Output of a DFT surrogate for real and hypothetical materials (not calculations).

| Crystal | Space group | System | Method | Remark | Result |
|---|---|---|---|---|---|
| CsAg2ICl2 | P21/m | - | ML-HSE06 | - | clamped-ion dielectric permittivity ε(∞) 3.4 |
| magnesium germanium nitride | I4̄2d, no. 122 | nitrogen-on-germanium antisite defect (N_Ge) | ML-r2SCAN with HSE06 band edges | further charges may be stable | acceptor level (0/-1) above Ev 3.0 eV |
| Zn₂CdCaS₄ | I4̄2m, no. 121 | - | ML-r²SCAN | - | high-frequency dielectric constant ε∞ (r2SCAN) 5.0 |
| BaSrY2Al2PoTe7 | C2/c | - | ML-r2SCAN+rVV10 | - | mh 0.7 m_e |
| crystalline Hf₃Au gate on a-Al₂O₃ | - | - | ML-r²SCAN | a learned potential made the glass; this method failed a lab check | effective gate work function φm,eff 3.7 eV |
| MoInGa | P3212 | - | ML-r²SCAN | - | room-temperature resistivity 64 uOhm cm |
| Ni₅Fe₄ (111) | P4/mmm, no. 123 | - | ML-r²SCAN | - | E_surf 2.5 J m-2 |
| crystalline Hf₃WC₄ gate on a-HfO₂ | - | - | ML-r²SCAN | a learned potential made the glass; this method failed a lab check | effective gate work function φm,eff 4.0 eV |